Compound, Symmetry, Case, Functional, Specific surface energy [J m⁻²]
GaSi₄Ag₂Ir₄Rh₄, Pm, (001) surface plane, ML-r²SCAN, 1.34
Be₄Ru, Cmcm, (110) surface plane, ML-r²SCAN, 2.27
Na₅B₆C₆, P-31m, (0001) surface plane, ML-r²SCAN, 0.38
SnInCu₈La₂, P-4m2, (112) surface plane, ML-r²SCAN, 1.17